Surrogate-model predictions

* P-6m2 TaN(11-20) on Pnnm OsSb2(010): ML-predicted r2SCAN+rVV10 (remark: this method failed a lab check: work of separation) work of separation 2.2 J/m²
* P212121 BaGeO3(001) on Pnma TaVO5(101): ML-predicted r2SCAN+rVV10 work of separation 0.6 J/m²
* CuPd(110) on Mo-ended Mo2B(001) (CuAl2 structure): ML-predicted r2SCAN+rVV10 (remark: this method has passed no lab check, and failed one on pairs that react) work of separation 4.4 J/m²
* Ca(001) on ScN(001) (rock salt structure): ML-predicted r2SCAN+rVV10 (remark: this method failed its lab check) work of separation 1 J/m²
* film of Ti$_3$Al (0001) on NdOBr (001): ML-predicted r2SCAN+rVV10 (remark: this method failed a lab check: work of separation) work of separation 0.6 J/m²
* film of cubic GeTe (110) on SrCl$_2$ (111): ML-predicted r2SCAN+rVV10 work of separation 0.3 J/m²
* film of Sn (101) on ZrB$_2$ (10$\bar{1}$1): ML-predicted r2SCAN+rVV10 work of separation 2.1 J/m²
* film of Nb$_3$Si$_2$ (111) on bcc W (110): ML-predicted r2SCAN+rVV10 work of separation 4.7 J/m²
* P63/mmc Ti(10-11) on I4/mcm Ir3Si(001): ML-predicted r2SCAN+rVV10 work of separation 6.5 J/m²